A fitted model's guesses (not calculations)

[ML-r2SCAN] PtCu2Pu9 [P-4m2, No. 115], (111) face: surface formation energy = 1.14 J/m²
[ML-r2SCAN] Hf2ZrO3 [P-62m, No. 189], (20-21) face: surface formation energy = 1.86 J/m²